According to ML-r²SCAN, Cs7Fe4Se8 (Cc) has a Weiss temperature of -296 K.

At the ML-r²SCAN level, rhombohedral TaNi6 (R-3, no. 148) shows a spin polarization at E_F of -51 %.